Wherever a method is named below, the value is a machine-learned estimate of what it would give, not a calculation or measurement. Some random noise has been added.

The estimated HSE06 functional places the binding energy (positive if they attract) (between neutral defects) for C on As's site next to interstitial Nb in cubic BAs (F-43m) at 2.1 eV.
For Co on W's site next to interstitial Ru in 2H-WS2 (P63/mmc), the estimated HSE06 binding energy of the complex (neutral defects, positive if bound) is 2.1 eV.
With the estimated HSE06 functional, the pairing energy for neutral pair from neutral constituents (positive if bound) for the Cu_{Ge}-Bi_{O} complex in α-quartz GeO2 works out to 4.85 eV.
Note that the estimated HSE06 binding energy (positive if they attract) (between neutral defects) for Al at the Si position next to F at the O position (Al_Si–F_O) in HfSiO₄ (#141) is about 6.2 eV.
For Br on N's site next to interstitial Ta in BN (F-43m), the estimated HSE06 binding energy (positive if they attract) (between neutral defects) is 0.6 eV.
With the estimated HSE06 functional, the binding energy of the complex (positive if bound) for neutral defects for a vacancy of Zn next to interstitial Sc in wurtzite ZnO (P63mc) works out to 7.9 eV.
With exchange and correlation described by estimated HSE06, the binding energy (energy released when two neutral defects form a neutral pair) for single-layer MoS2 containing Se occupying one S site and the Cr adatom as nearest neighbours is 0.2 eV.
In the estimated HSE06 description of Bi incorporated on the Sc sublattice adjacent to Se incorporated on the O sublattice (BiSc–SeO) in cubic scandia (Ia$\bar{3}$, #206), the binding energy (positive if they attract) (between neutral defects) is 0.2 eV.
Entry for W_{i}–Va_{O} in cubic O3Sc2 (Ia-3, cubic): estimated HSE06 binding energy (positive if they attract) (between neutral defects) = 1.4 eV.
Property: pair binding energy (energy released on pairing) for neutral pair from neutral constituents; system: interstitial chromium complexed with interstitial oxygen in cubic CdTe; estimated HSE06 value: 3.9 eV.
Applied to a C-for-Ge substitution complexed with a Si-for-Ge substitution in α-quartz germanium dioxide (No. 152), estimated HSE06 gives the binding energy (neutral pair from neutral constituents, energy cost of separating the pair) as 0.97 eV.
In estimated HSE06, the association energy (neutral pair from neutral constituents, > 0 is attractive) associated with H on O's site next to interstitial Cl in bixbyite In2O3 (Ia-3) is about 3.52 eV.
The estimated HSE06 functional places the E_b (energy cost of separating the pair) for neutral defects for a Nb–Cu defect pair (Nb(Ga)–Cu(i)) in CuAu-type InGaAs2 (long-range-ordered alloy) at 0.68 eV.
We consider a complex of interstitial Cu and Sb at the Zn position (Cu_{i}–Sb_{Zn}) in zinc blende ZnSe (No. 216), for which the estimated HSE06 binding energy (positive if they attract) (between neutral defects) is 1.01 eV.
